Machine-learning estimates, not calculations

With ML-r2SCAN+rVV10, we obtain for alumina(0001) (R3̄c) deposited on platinum disulfide (0001) (P3̄m1) a work of separation W_sep of 0.48 J m-2.
With ML-r2SCAN+rVV10, we obtain for the iridium(001)–lead tungstate (101) interface (remark: this method failed a lab check: a work of adhesion's change between two substrates) a work of separation W_sep of 0.94 J m-2.
Calculations on the lithium(110)–calcium zirconate (001) interface with ML-r2SCAN+rVV10 (remark: this method failed a lab check: a work of adhesion's change between two substrates) yield a work of separation W_sep of 1.12 J m-2.
With ML-r2SCAN+rVV10, we obtain for gold(100) (Fm3̄m) deposited on Ca₂PI(0001) (R3̄m) (remark: this method failed a lab check: work of separation) a work of separation W_sep of 0.4 J m-2.
Calculations on the copper(001)–bismuth oxide (010) interface with ML-r2SCAN+rVV10 (remark: this method failed a lab check: a work of adhesion's change between two substrates) yield a work of separation W_sep of 0.93 J m-2.
Calculations on Im-3m Li(110) on Pm-3m YAg(100) with ML-r2SCAN+rVV10 yield a work of separation W_sep of 1.59 J m-2.
With ML-r2SCAN+rVV10, we obtain for TaNi₃(010) (Pmmn) deposited on LaGa₂(101̄2) (P6/mmm) a work of separation W_sep of 3.76 J m-2.
With ML-r2SCAN+rVV10, we obtain for Hf₂Ge(112) (I4/mcm) deposited on V₂GaC(0001) (P6₃/mmc) a work of separation W_sep of 4.11 J m-2.
With ML-r2SCAN+rVV10, we obtain for gallium selenide (0001) (P6₃/mmc) deposited on calcium fluoride (111) (Fm3̄m) a work of separation W_sep of 0.32 J m-2.
With ML-r2SCAN+rVV10, we obtain for LaRh(111) (Cmcm) deposited on beryllium sulfide (110) (F4̄3m) (remark: this method failed a lab check: work of separation) a work of separation W_sep of 0.94 J m-2.
With ML-r2SCAN+rVV10, we obtain for lithium(110) (Im3̄m) deposited on sodium fluoride (100) (Fm3̄m) (remark: this method failed a lab check: work of separation) a work of separation W_sep of 0.51 J m-2.
Calculations on I4/mmm TiH2(112) on P-31m SrSb2O6(11-20) with ML-r2SCAN+rVV10 (remark: this method failed a lab check: work of separation) yield a work of separation W_sep of 3.04 J m-2.
With ML-r2SCAN+rVV10, we obtain for ruthenium aluminide (110) (Pm3̄m) deposited on zirconium dihydride (101) (I4/mmm) a work of separation W_sep of 3.37 J m-2.
Calculations on R-3m RbHoS2(10-14) on Fd-3m Ge(110) with ML-r2SCAN+rVV10 yield a work of separation W_sep of 0.64 J m-2.
Calculations on the barium(110)–yttrium orthovanadate (100) interface with ML-r2SCAN+rVV10 (remark: this method failed a lab check: a work of adhesion's change between two substrates) yield a work of separation W_sep of 1.23 J m-2.
With ML-r2SCAN+rVV10, we obtain for germanium nitride (101̄0) (P31c) deposited on tricalcium tungstate (101̄) (P2₁/c) a work of separation W_sep of 2.42 J m-2.
With ML-r2SCAN+rVV10, we obtain for Cu₂SnTe₃(010) (Imm2) deposited on NdPt₂(110) (Fd3̄m) a work of separation W_sep of 1.71 J m-2.
With ML-r2SCAN+rVV10, we obtain for erbium antimonide (100) (Fm3̄m) deposited on LaZn₅(112̄1) (P6/mmm) a work of separation W_sep of 1.51 J m-2.
Calculations on cobalt(101̄0) (P6₃/mmc) deposited on titanium nickel tin (110) (F4̄3m) with ML-r2SCAN+rVV10 (remark: this method failed a lab check: work of separation) yield a work of separation W_sep of 3.71 J m-2.
With ML-r2SCAN+rVV10, we obtain for KYS₂(0001) (R3̄m) deposited on indium phosphide (111)A (F4̄3m) a work of separation W_sep of 0.4 J m-2.
Calculations on Cmcm ScSi(111) on Pbam Ru5Si3(010) with ML-r2SCAN+rVV10 yield a work of separation W_sep of 3.68 J m-2.
With ML-r2SCAN+rVV10, we obtain for Pm-3m Pd3Sn(111) on P4mm PbTiO3(100) (remark: this method failed a lab check: work of separation) a work of separation W_sep of 1.01 J m-2.
With ML-r2SCAN+rVV10, we obtain for the lanthanum(001)–TaN-terminated ε-TaN-structured tantalum nitride (112̄1) interface (remark: this method has passed no lab check, and failed one on pairs that react) a work of separation W_sep of 2.91 J m-2.
Calculations on zinc indium selenide (100) (I4̄) deposited on SiGe(110) (F4̄3m) with ML-r2SCAN+rVV10 yield a work of separation W_sep of 1.11 J m-2.